Surrogate-model predictions

surrogate r2SCAN+rVV10 gives MgB2(10-10)/InSe(0001) (P63/mmc) (remark: this method failed a lab check: work of separation) an interfacial work of separation of 1.02 J m⁻².
surrogate r2SCAN+rVV10 gives Pm-3m LaZn(110) on Fd-3m La2Zr2O7(110) (remark: this method failed a lab check: work of separation) an interfacial work of separation of 1.19 J m⁻².
surrogate r2SCAN+rVV10 predicts that Pt(110)/Ba3SnO(110) has an interfacial work of separation of 2.8 J m⁻².
surrogate r2SCAN+rVV10 gives Pnma BaI2(101) on F-43m BeSe(110) an interfacial work of separation of 0.4 J m⁻².
surrogate r2SCAN+rVV10 gives CsGeI3(11-20)/Y3Al5O12(110) an interfacial work of separation of 0.52 J m⁻².
surrogate r2SCAN+rVV10 predicts that Li(110) on PtSi(111) (MnP structure) (remark: this method has passed no lab check, and failed one on pairs that react) has an interfacial work of separation of 2.48 J m⁻².
surrogate r2SCAN+rVV10 gives LaNbO4(110)/MoO3(100) an interfacial work of separation of 0.36 J m⁻².
surrogate r2SCAN+rVV10 gives P63/mmc Ru(10-11) on I4/mcm W5Si3(100) an interfacial work of separation of 3.91 J m⁻².
surrogate r2SCAN+rVV10 gives Fm-3m NdS(100) on P4/mmm Ba2Nb5O9(001) an interfacial work of separation of 1.98 J m⁻².
surrogate r2SCAN+rVV10 predicts that Ti5Si4(100)/NaYS2(0001) (remark: this method failed a lab check: work of separation) has an interfacial work of separation of 0.7 J m⁻².
surrogate r2SCAN+rVV10 predicts that BaCu2O2(001)/Ba3TiS5(001) has an interfacial work of separation of 1.31 J m⁻².
surrogate r2SCAN+rVV10 predicts that F-43m TbNiSb(110) on Fm-3m MgO(100) has an interfacial work of separation of 0.8 J m⁻².